# Predictions of a model fitted to DFT (not simulated directly)

Within ML-r2SCAN+rVV10 with HSE06 band edges, R3̄m Al₄C₃(0001) with an I4/m Hf₅Te₄(110) overlayer (remark: this method failed a lab check) is found to have a Schottky barrier to the conduction band of 0.62 eV. the Y₅Th₁₅Te₄As₄S₁₂(100) surface in I4/m, No. 87 was studied in ML-DFT-r2SCAN, where its E_surf equals 0.80 J/m². the VRh/InGaAs₂(001) interface was studied in ML-r2SCAN with HSE06 band edges (remark: this method failed a lab check), where its Schottky barrier to the conduction band equals -0.02 eV. The Sn_Be + Be_Sn antisite pair in Be₂SnPb₃N₄ in Pm, No. 6 (charge: 0) was studied in ML-DFT-r2SCAN, where its swap energy ΔE_swap for two nearby atoms equals 1.67 eV. K₂UW₂O₁₀ in Pnma, No. 62 was studied in ML-r2SCAN+U, where its B0 equals 52 GPa. Sn on In's site in In3ScO6 in R-3 was studied in ML-r2SCAN with HSE06 band edges (remark: further charges may be stable), where its transition level ε(+/0) measured from the VBM equals 3.54 eV. Within ML-r2SCAN+rVV10, BaSb₃As₃ in Pnma, No. 62 is found to have an effective mass of a hole (m*h) of 0.55 m_e. Within ML-DFT-r2SCAN, the ZnSbO₃F(021) surface in Cm, No. 8 is found to have a valence band maximum below the vacuum level of 7.84 eV. Within ML-DFT-r2SCAN, Ba₃Ag₄In₄ in Immm, No. 71 is found to have a predicted electronic band gap of 0.00 eV. Fd3̄m Bi₂Sn₂O₇(110) with a Cmcm Pd₃S(001) overlayer was studied in ML-r2SCAN+rVV10 (remark: this method failed a lab check), where its work of separation equals 0.93 J/m². Within ML-HSE06 + spin-orbit coupling, a Hg₀.₃₁₂₅Zn₀.₆₈₇₅Se₀.₃₇₅Te₀.₆₂₅/Al₀.₂₅In₀.₇₅Sb heterostructure, strained to ZnTe (001) (remark: this method failed a lab check) is found to have a CBO (In₀.₇₅Al₀.₂₅Sb − Hg₀.₃₁₂₅Zn₀.₆₈₇₅Se₀.₃₇₅Te₀.₆₂₅) of 0.41 eV. Within ML-r2SCAN+rVV10, amorphous Si₀.₄₇Al₀.₄₆B₀.₀₇O₁.₇₃₅ (remark: a learned potential made the glass) is found to have a formation energy of -3.00 eV/atom. A Li antisite on the Al site (Li_Al) in Cs₂LiAlAs₂ in Cmce, No. 64 was studied in an ML model of the study of a defect (r2SCAN+rVV10, against HSE06's band edges) (remark: further charges may be stable), where its mid-gap defect formation energy in the most favourable chemical-potential limit equals 0.28 eV. Within ML-r2SCAN+rVV10, ZnCr₅S₈ in I4̄m2, No. 119 is found to have a mean κ_lat at 300 K with no phonon–isotope scattering (r2SCAN phonon BTE) of 14.1 W/mK. The (0001) surface of Ti3Be4C5 in R-3m was studied in ML-DFT-r2SCAN, where its E_surf equals 1.69 J/m². Within ML-DFT-r2SCAN, ordered Ca₀.₅Sr₀.₅MgSi in P4mm, No. 99 is found to have a B0 of 47.0 GPa. A neutral Ga vacancy (V_Ga) in Al₂Ga₆PdAu₅ in Imm2, No. 44 (in the gallium-rich limit) was studied in ML-DFT-r2SCAN, where its formation enthalpy equals 0.89 eV. A neutral Cu vacancy (V_Cu) in Rh₆CuBi₂ in P6̄2m, No. 189 (in the copper-rich limit) was studied in ML-DFT-r2SCAN, where its formation enthalpy equals 0.61 eV. Ra₃SrPa₂O₉ in C2, No. 5 was studied in ML-DFT-r2SCAN, where its effective mass of a hole (m*h) equals 2.19 m_e. Hf₂Zr₆Sc₄SN₃ in P6₃/mmc, No. 194 was studied in ML-DFT-HSE06, where its predicted electronic band gap equals 0.00 eV. Within an ML model of a learned potential, amorphous Al₀.₃₂Ta₀.₂₈Y₀.₂₂Si₀.₁₈O₁.₈₇ is found to have a density ρ of 4.93 g/cc. Mg₁₀Sn₄Bi₁₀Mo₃₀Au in R3, No. 146 was studied in ML-r2SCAN+rVV10, where its predicted electronic band gap equals 0.00 eV. Within ML-r2SCAN with hybrid band edges, amorphous As0.7Tm0.3O2.2 on GaN (remark: a learned potential made the glass; this method failed a lab check; 4f levels left out) is found to have a CBO (As₀.₇Tm₀.₃O₂.₂ − GaN) of 1.57 eV. Within ML-r2SCAN+rVV10, 1L SnS/Mo(111) is found to have an energy per unit area to separate the interface into unrelaxed slabs of 3.86 J/m². Within ML-r2SCAN with HSE06 band edges, NbNi3 on InAs(001) (remark: this method failed a lab check) is found to have a Schottky barrier to the conduction band of -0.33 eV. Sb incorporated on the Se sublattice (Sb_Se) in ZrSe₃ in P2₁/m, No. 11 was studied in ML-DFT-HSE06 (remark: further charges may be stable), where its transition level ε(0/−) measured from the VBM equals 0.73 eV. C₈H₁₈P₂O₁₂I₂V₂ in P1̄, No. 2 was studied in ML-r2SCAN+U+rVV10, where its me* equals 25.1 m_e. Within ML-r2SCAN+rVV10, bilayer CuBiP2Se6 (group 148) (remark: this method failed a lab check) is found to have a work of separation of 0.271 J/m². Within ML-r2SCAN+rVV10, Cmce BaSiN₂(010) with an Im3̄m Nb(111) overlayer (remark: this method failed a lab check) is found to have a work of separation of 1.12 J/m². Within ML-r2SCAN+rVV10, the V₂C(111)–Be(0001) interface (remark: this method failed a lab check) is found to have a work of separation of 3.26 J/m². MgNiRh₂B in Pmmm, No. 47 was studied in ML-DFT-r2SCAN, where its plasma frequency ωp equals 3.61 eV. Fm3̄m MnSe(100) grown on R3̄m Bi₂Te₂Se(0001) was studied in ML-r2SCAN+rVV10 with HSE06 band edges, where its VBO (MnSe − Bi₂Te₂Se) equals 0.59 eV.